At the ML-r2SCAN with HSE06's shift level, a-B0.59Si0.41O1.1N0.41 (remark: a learned potential made the glass; this method failed a lab check) shows an estimated Tauc gap energy ET of 5.43 eV.
According to ML-r2SCAN with HSE06's shift, amorphous Zr68Nb32 oxide (remark: a learned potential made the glass; this method failed a lab check) has an estimated Tauc gap energy ET of 4.38 eV.
At the ML-r2SCAN with HSE06's shift level, amorphous Mo74Sr19Si7 oxynitride with 10% N (remark: a learned potential made the glass; this method failed a lab check) shows an estimated Tauc gap energy ET of 3.81 eV.
At the ML-r2SCAN with HSE06's shift level, amorphous Ge44Si11Ba37S8 (remark: a learned potential made the glass; this method failed a lab check) shows an estimated Tauc gap energy ET of 1.56 eV.
At the ML-r2SCAN with HSE06's shift level, a-Si0.91B0.09O0.82N0.76 (remark: a learned potential made the glass; this method failed a lab check) shows an estimated Tauc gap energy ET of 5.09 eV.
At the ML-r2SCAN with HSE06's shift level, amorphous Zr70Nb25W5 oxide (remark: a learned potential made the glass; this method failed a lab check) shows an estimated Tauc gap energy ET of 4.29 eV.
According to ML-r2SCAN with HSE06's shift, amorphous Ta59Al34Zr7 oxide (remark: a learned potential made the glass; this method failed a lab check) has an estimated Tauc gap energy ET of 4.83 eV.
At the ML-r2SCAN with HSE06's shift level, amorphous Ge40Si32Zr28 oxynitride with 38% N (remark: a learned potential made the glass; this method failed a lab check) shows an estimated Tauc gap energy ET of 3.73 eV.
At the ML-r2SCAN with HSE06's shift level, amorphous Si44Ti40La16 oxide (remark: a learned potential made the glass; this method failed a lab check) shows an estimated Tauc gap energy ET of 4.45 eV.
At the ML-r2SCAN with HSE06's shift level, a-Sc2O3-TiO2-Al2O3-HfO2 (41.5 mol% TiO2, 4.6 mol% HfO2 and 3.8 mol% Al2O3, balance Sc2O3) (remark: a learned potential made the glass; this method failed a lab check) shows an estimated Tauc gap energy ET of 4.48 eV.
According to ML-r2SCAN with HSE06's shift, a-ZnO-Ta2O5-Al2O3 (13.2 mol% Ta2O5 and 12.6 mol% Al2O3, balance ZnO) (remark: a learned potential made the glass; this method failed a lab check) has an estimated Tauc gap energy ET of 4.05 eV.
According to ML-r2SCAN with HSE06's shift, a-Nb2O5-Ta2O5-BaO (29.1 mol% Nb2O5 and 28.3 mol% Ta2O5, balance BaO) (remark: a learned potential made the glass; this method failed a lab check) has an estimated Tauc gap energy ET of 4.59 eV.
According to ML-r2SCAN with HSE06's shift, a-Ge48Te26As14Se12 (remark: a learned potential made the glass; this method failed a lab check) has an estimated Tauc gap energy ET of 0.44 eV.
According to ML-r2SCAN with HSE06's shift, a-Ga0.2Ge0.8 (remark: a learned potential made the glass; this method failed a lab check) has an estimated Tauc gap energy ET of 0.57 eV.
At the ML-r2SCAN with HSE06's shift level, amorphous Mo91Bi9 oxide (remark: a learned potential made the glass; this method failed a lab check) shows an estimated Tauc gap energy ET of 3.89 eV.
At the ML-r2SCAN with HSE06's shift level, a-Al2O3-HfO2-SiO2 (35.4 mol% SiO2 and 22 mol% Al2O3, balance HfO2) (remark: a learned potential made the glass; this method failed a lab check) shows an estimated Tauc gap energy ET of 5.97 eV.